Machine-learning estimates for materials that may not exist.

ML-r²SCAN predicts that the zirconium palladium phosphide Zr3Pd4P4 [No. 71] has a vibrational free energy (200 K) of 15.0 meV/atom.